| crystal | space group | method | stiffness matrix element C33 [GPa] |
|---|---|---|---|
| DyRh2O2N | I4/mmm | ML-DFT (r2SCAN) | 307 |